Neural-network predictions for possibly hypothetical materials

ScAl3 on AlGaAs2(110) / ML-r2SCAN with HSE06 band edges (remark: this method failed a lab check) / electron Schottky barrier 0.74 eV